Formula	Symmetry	Case	Theory	Remark	Result
Ni(111)/BaO-ended cubic perovskite-structured BaSnO₃(001)	-	-	ML-r²SCAN+rVV10	this method failed a lab check	work of separation (WoS) 0.88 J m-2
BeCsGeLi	F4̄3m	(331) slab, from the bulk band edges	ML-HSE06	-	ionisation energy 2.43 eV